Machine-learning estimates, not calculations

| Formula | Symmetry | Case | Functional | Migration barrier [eV] |
|---|---|---|---|---|
| SnO₂ | #136 | Geᵢ migration, rutile, doubly positive | surrogate r2SCAN | 0.97 |
| Y₃Al₅O₁₂ | #230 | Feᵢ migration, garnet, net charge 0 | ML-estimated HSE06 | 0.54 |
| ZnO | #186 | Cuᵢ migration, wurtzite, doubly positive | ML-estimated r2SCAN | 0.57 |
| In₂O₃ | #206 | Ruᵢ migration, bixbyite, triply positive | ML-r2SCAN | 1.73 |
| TiO₂ | #136 | Feᵢ migration, rutile, net charge 0 | surrogate r2SCAN | 0.58 |
| YOF | #166 | Cdᵢ migration, rhombohedral, doubly positive | ML-r2SCAN | 1.67 |
| ZnS | F-43m | Pd migration by the interstitial mechanism, zinc-blende, charge +1 | surrogate r2SCAN | 0.31 |
| ZnSe | #216 | Ruᵢ migration, zinc-blende, triply positive | ML-predicted r2SCAN | 1.03 |